Approximate values: calculated results with some random noise added.

Approximate HSE06 + spin-orbit coupling | AlP1−xSbx (x = 0.5)/ZnxCd1−xSe (x = 0.625), strained to AlP0.5Sb0.5 (110) | valence-band edge of the first layer above that of the second layer | about 0.81 eV
For reference, the approximate hybrid DFT (HSE06) energy of segregation to the interface from within Al0.25Ga0.75N for Be_Al or Be_Ga at the Al0.25Ga0.75N/GaN(0001) interface (2.85×10¹⁴ cm⁻²) is 0.08 eV.
Note that the approximate hybrid DFT (HSE06) E_b for neutral defects (positive means attraction) for Nb replacing Hf paired with the Hf vacancy in monoclinic hafnium(IV) oxide (remark: the host may rearrange around Nb_Hf–v_Hf(0); Nb_Hf–v_Hf can rearrange into a lower defect; the host may rearrange around v_Hf(0)) is about 1.95 eV.
Result for interstitial F paired with interstitial F in GaN (gallium mononitride) (remark: the host may rearrange around F_i–F_i(0); F_i can rearrange into a lower defect), approximate hybrid DFT (HSE06) level, E_b for neutral defects (positive means attraction): about 1.80 eV.
Going by approximate DFT (r2SCAN), the migration energy (E_m) for three-dimensional transport for Ar migration by the interstitial mechanism in AlAs (F-43m, zinc-blende, charge 0) should be about 1.40 eV.
Q: What is the approximate r2SCAN (VASP, unrelaxed, k points: 4, spin orbit: False) energy of segregation from the bulk for Sn for Ge in the film (site 1, with 1 Ti and 4 Ge as neighbours) at a contact of amorphous Ti0.33(Si,Ge)0.67 on Si0.5Ge0.5, sample 2? A: about -0.55 eV.
